These calculated values have been blurred a little, so none is exact

Calculations on the Ta–Sc complex (Ta<sub>Hf</sub>–Sc<sub>Hf</sub>) in o-HfO<sub>2</sub> [Pca2<sub>1</sub>] with approximate HSE06 yield a pair binding energy for Sc<sub>Hf</sub><sup>1-</sup> + Ta<sub>Hf</sub><sup>1+</sup> → (Sc<sub>Hf</sub>-Ta<sub>Hf</sub>)<sup>0</sup> (energy released on pairing) of -0.09 eV.
With approximate HSE06, we obtain for the vacancy–F complex (V<sub>O</sub>–F<sub>O</sub>) in alpha-Al<sub>2</sub>O<sub>3</sub> a trap level E<sub>t</sub> − E<sub>v</sub> (2+/3+) of 2.78 eV.
Calculations on the Ga–F complex (Ga<sub>Sn</sub>–F<sub>O</sub>) in α-SnO with approximate HSE06 yield a trap depth E<sub>c</sub> − E<sub>t</sub> (0/2+) of 0.49 eV.
With approximate r2SCAN, we obtain for interstitial Zr diffusion in ordered zinc blende Si<sub>0.5</sub>Ge<sub>0.5</sub> (q=0, unpaired electrons: 2) a migration barrier in all three dimensions of 2.43 eV.
With approximate HSE06, we obtain for the vacancy–Ga complex (V<sub>O</sub>–Ga<sub>Mg</sub>) in MgO a trap level E<sub>t</sub> − E<sub>v</sub> (1+/2+) of 2.7 eV.
Calculations on Be on Ga's site next to In on Ga's site in beta-Ga2O3 [C2/m] with approximate HSE06 yield a trap level E<sub>t</sub> − E<sub>v</sub> (0/1+) of 0.74 eV.
With approximate r2SCAN, we obtain for interstitial Li diffusion in 3C-SiC (q=+1) a migration barrier in all three dimensions of 2.14 eV.
Calculations on Ge on Si's site next to a vacancy of O in α-quartz SiO2 [P3221] with approximate HSE06 yield a pair binding energy for Ge<sub>Si</sub><sup>0</sup> + V<sub>O</sub><sup>0</sup> → (Ge<sub>Si</sub>-V<sub>O</sub>)<sup>0</sup> (energy released on pairing) of 1.48 eV.
Calculations on the Sr–Ge complex (Sr<sub>Zr</sub>–Ge<sub>Zr</sub>) in monoclinic ZrO<sub>2</sub> [P2<sub>1</sub>/c] with approximate HSE06 (remark: the host may rearrange around Ge_Zr–Sr_Zr(+1); a lower state of Ge_Zr–Sr_Zr(+1) may be missing; the host may rearrange around Sr_Zr(0)) yield a pair binding energy for Ge<sub>Zr</sub><sup>1+</sup> + Sr<sub>Zr</sub><sup>0</sup> → (Ge<sub>Zr</sub>-Sr<sub>Zr</sub>)<sup>1+</sup> (energy released on pairing) of 1.15 eV.
Calculations on N on O's site next to Zn on Ga's site in InGaZnO4 [P2/m] (an ordered alloy) with approximate HSE06 yield a pair binding energy for N<sub>O</sub><sup>0</sup> + Zn<sub>Ga</sub><sup>1-</sup> → (N<sub>O</sub>-Zn<sub>Ga</sub>)<sup>1-</sup> (energy released on pairing) of -0.35 eV.
With approximate HSE06, we obtain for the Si–Cu complex (Si<sub>Ga</sub>–Cu<sub>Ga</sub>) in GaAs (remark: at or just beyond a band edge in HSE06) a trap depth E<sub>c</sub> − E<sub>t</sub> (0/1+) of 1.39 eV.
With approximate HSE06, we obtain for the vacancy–Si complex (V<sub>N</sub>–Si<sub>Al</sub>) in AlN (remark: Si_Al–v_N(-4) may not be converged) a pair binding energy for Si<sub>Al</sub><sup>1-</sup> + V<sub>N</sub><sup>2-</sup> + e⁻ → (Si<sub>Al</sub>-V<sub>N</sub>)<sup>4-</sup> (energy released on pairing) of 2.54 eV.
With approximate HSE06, we obtain for Zr on Y's site next to Zr on Y's site in cubic Y2O3 [Ia-3] a pair binding energy for Zr<sub>Y</sub><sup>1+</sup> + Zr<sub>Y</sub><sup>1+</sup> → (Zr<sub>Y</sub>-Zr<sub>Y</sub>)<sup>2+</sup> (energy released on pairing) of 0.05 eV.
Calculations on the H–C complex (H<sub>i</sub>–C<sub>B</sub>) in hexagonal BN with approximate HSE06 yield a pair binding energy for neutral defects (energy released on pairing) of 3.37 eV.
Calculations on the C–B complex (C<sub>i</sub>–B<sub>Si</sub>) in Si with approximate HSE06 yield a trap level E<sub>t</sub> − E<sub>v</sub> (0/1+) of -0.28 eV.
With approximate HSE06, we obtain for interstitial Li diffusion in ZnSe (q=+1) a migration barrier in all three dimensions of 0.16 eV.